# Surrogate-model predictions for known or invented materials (not first-principles results)

When HfFe$_{2}$Al$_{5}$ (space group I4/mmm, #139) is calculated with ML-r2SCAN, the least unscreened plasma energy over polarisations is 2.71 eV. When a Cl dopant on an O site in Na$_{4}$UO$_{5}$ (space group I4/m, #87) is calculated with ML-r²SCAN with HSE06 band edges (remark: further charges may be stable), the transition level below conduction band (+1/0) is 1.67 eV. When Nb$_{2}$PdO$_{2}$S$_{4}$ (space group C2/m, #12) is calculated with ML-r²SCAN+rVV10, the mean sound speed is 2.59 km/s. When Ag$_{2}$Se$_{5}$ (space group Pna2$_{1}$, #33) is calculated with ML-r²SCAN+rVV10 and r²SCAN, the largest clamped film e31f is 0.239 C/m².